Compound & Theory & Remark & Predicted E$_{g}$ including tail states [eV] \\
\hline
glassy Si$_{34.3}$Mg$_{1.1}$O$_{54.3}$N$_{10.3}$ & ML-r²SCAN & a learned potential made the glass & 4.03 \\